## intermetallic V$_{4}$Ga$_{3}$Fe$_{2}$ (C2/m)
ML-r²SCAN results
predicted electronic band gap: 0.00 eV

## Si$_{1-x}$Sn$_{x}$ (x = 0.125)/Hg$_{x}$Zn$_{1-x}$S (x = 0.5625) interface, pseudomorphic on Si$_{0.5}$Ge$_{0.5}$(001)
ML-HSE06 + spin-orbit coupling results
remark: this method failed a lab check
VBO (Si$_{0.875}$Sn$_{0.125}$ relative to Hg$_{0.5625}$Zn$_{0.4375}$S): 0.93 eV

## ZnCaGe$_{2}$N$_{4}$ (I$\bar{4}$), (100) face
ML-r²SCAN results
ionization energy: 4.56 eV

## calcium zirconium oxide (Ca$_{2}$Zr$_{7}$O$_{16}$) (R$\bar{3}$)
ML-r²SCAN results
optical permittivity ε$_{opt}$: 4.50

## Ir(111) on Mo2B(101) (CuAl2 structure)
ML-r2SCAN+rVV10 results
remark: this method failed a lab check
work of separation: 5.27 J m-2

## ruthenium tungsten oxide (RuWO$_{4}$) (Pnc2), neutral O vacancy, oxygen chemical potential at its upper limit
ML-r²SCAN results
formation energy E$_{f}$: 4.56 eV

## ErH2 on AlN(10-10)
ML-r2SCAN with HSE06 band edges results
remark: this method failed a lab check; 4f levels left out
n-type Schottky barrier: 2.21 eV

## tetragonal AgInS$_{2}$ (101)/cubic Si (100) heterointerface, fit 2
ML-r2SCAN+rVV10 with HSE06 band edges results
VBO (AgInS$_{2}$ relative to Si): -0.65 eV

## zirconium cobalt carbide (ZrCo$_{4}$C) (P6/mmm)
ML-r²SCAN results
ΔE$_{f}$: -0.10 eV/atom

## orthorhombic CaSO$_{4}$ (010)/tetragonal Ba$_{2}$CaWO$_{6}$ (001) heterointerface
ML-r2SCAN+rVV10 with HSE06 band edges results
VBO (CaSO$_{4}$ relative to Ba$_{2}$CaWO$_{6}$): -1.51 eV

## amorphous Hf69Mo25Ca6 oxide
ML-r²SCAN results
remark: a learned potential made the glass
ε$_{s}$: 17.3

## bismuth manganese sulfide (Bi$_{3}$MnS$_{6}$) (P3m1)
ML-r²SCAN results
bulk modulus: 30.3 GPa